Surrogate-model predictions for possibly hypothetical materials:

1. Ca2SnSe4 (calcium tin selenide) [Pnma, No. 62], neutral Se vacancy, at the Se-rich extreme: ML-r²SCAN formation enthalpy 1.83 eV
2. Mg6TcNi5 intermetallic [Cmmm, No. 65], neutral Mg vacancy, at the Mg-rich extreme: ML-PBEsol formation enthalpy 1.82 eV
3. SnFe6Rb6Si17O48 [P1, No. 1], neutral O vacancy, at the O-rich extreme: ML-r2SCAN+U formation enthalpy 2.68 eV
4. Mn3Mg intermetallic [I4/mmm, No. 139], neutral Mn vacancy, at the Mn-rich extreme: ML-r²SCAN formation enthalpy 1.30 eV
5. Mg2GaTaO6 (magnesium gallium tantalum oxide) [P21/c, No. 14], neutral O vacancy, at the O-rich extreme: ML-r²SCAN formation enthalpy 5.93 eV
6. BaNi2Rh intermetallic [R-3m, No. 166], neutral Ni vacancy, at the Ni-rich extreme: ML-r²SCAN formation enthalpy 0.72 eV
7. Sr9GeAs2SeS6 [P2/c, No. 13], neutral S vacancy, at the S-rich extreme: ML-r²SCAN formation enthalpy 5.19 eV
8. MnAlF5 [Cmcm], neutral Al vacancy, Al-rich: ML-r2SCAN+U formation enthalpy 12.29 eV
9. CaAl2 [Fd-3m], neutral Ca vacancy, Ca-rich: ML-r²SCAN formation enthalpy 2.27 eV
10. Sn2AgTeS3 [R-3m, No. 166], neutral S vacancy, at the S-rich extreme: ML-r2SCAN+rVV10 formation enthalpy 1.49 eV
11. Ta3GaW2 intermetallic [P63/mmc, No. 194], neutral Ta vacancy, at the Ta-rich extreme: ML-r²SCAN formation enthalpy 2.86 eV
12. ZnIr3Ga7 intermetallic [R-3c, No. 167], neutral Ir vacancy, at the Ir-rich extreme: ML-r²SCAN formation enthalpy 1.99 eV
13. BeAl2Ta2O9 [Cc], neutral O vacancy, O-rich: ML-r²SCAN formation enthalpy 6.60 eV
14. BaCr2RuO6 [P-1], neutral O vacancy, O-rich: ML-r²SCAN formation enthalpy 4.17 eV
15. RbCuSe (rubidium copper selenide) [P63/mmc, No. 194], neutral Se vacancy, at the Se-rich extreme: ML-r²SCAN formation enthalpy 4.15 eV
16. Zr6Ti3Si4 (zirconium titanium silicide) [P-421m, No. 113], neutral Si vacancy, at the Si-rich extreme: ML-r²SCAN formation enthalpy 4.00 eV